A fitted model's guesses (not first-principles results).

Pr$_{2}$VSbO$_{8}$ in Pm
functional: ML-r²SCAN + SOC
valence spin splitting coefficient α: 0.076 eV Å

LiRa$_{3}$SbO$_{6}$ in R$\bar{3}$c
functional: ML-r²SCAN + SOC
valence spin splitting coefficient α: 0.000 eV Å